Estimates, from a fitted model

Columns: ML-estimated bulk modulus [GPa]; ML-estimated shear modulus [GPa]
Be3As2 80 55
yttrium neodymium telluride Y2NdTe2 55 29.2
Hf3InCN 190 110
CuBrF 23 12.7
scandium oxide ScO 170 108
Sc2TeO6 180 88
LiPbClO2 38 16.6
BClO (P4/nmm, No. 129) 11 9.0
magnesium nickel hydride Mg2NiH6 62 41.6
Pr16Si3Sn10 60 33.6
TbTeI 22 12.8
Cs2Mg(CO3)2 40 18.2
Fe2.682Pt0.298O4 210 69
Mn-Ti compound MnTi5 120 49.2
calcium strontium fluoride Ca0.4Sr0.6F2 72 36.3
BaH6C2O7 (Pcca, No. 54) 25 11.9